# Learned estimates of DFT results for known or invented materials

Calculations on Tb4Se5S5 [P-1] with ML-r²SCAN yield a hole mass of 0.70 m_e.

With ML-r²SCAN, averaged at 300 K, over all directions, we obtain for LuI3 (lutetium iodide) [R-3c] a mean hole mass of 0.99 mₑ.

Calculations on BiCe2NbO8 (bismuth cerium niobium oxide) [Cmmm] with ML-r²SCAN yield a hole mass of 1.17 m_e.

With ML-r²SCAN, we obtain for Sr4V6O19 [I23] a hole mass of 6.4 m_e.

With ML-r²SCAN+rVV10, we obtain for K2ZnMo2O8 (potassium zinc molybdenum oxide) [P-4] a hole mass of 10.4 m_e.

Calculations on Li9La3Si12O32F2 [P-1] with ML-r²SCAN yield a hole mass of 15.2 m_e.

Calculations on Rb2CuH3 (rubidium copper hydride) [C2/c] with ML-r²SCAN yield a hole mass of 3.9 m_e.

Calculations on AuIrP2 [R-3m] with ML-r²SCAN yield a hole mass of 0.42 m_e.

Calculations on Na2CO3 [C2/c] with ML-r²SCAN yield a hole mass of 5.6 m_e.

With ML-r²SCAN, we obtain for CoGa3Si2O10 [P2_12_12] a hole mass of 12.0 m_e.

With ML-r²SCAN, we obtain for CaMn2N2 [P-3m1] a hole mass of 1.15 m_e.

Calculations on K3Mn3PC2O15 [P6_3/m] with ML-r²SCAN+U yield a hole mass of 8.3 m_e.

With ML-r²SCAN, we obtain for La2SnF8 (lanthanum tin fluoride) [C2/m] a hole mass of 4.5 m_e.

Calculations on Rb2NaLa3O12 [R-3m] with ML-r²SCAN yield a hole mass of 5.1 m_e.

Calculations on Cs2(SH)Cl [P21/m] with ML-r²SCAN yield a hole mass of 5.8 m_e.

Calculations on Rb2WI2Br4 [I4/mmm] with ML-r²SCAN+U+rVV10 yield a hole mass of 2.01 m_e.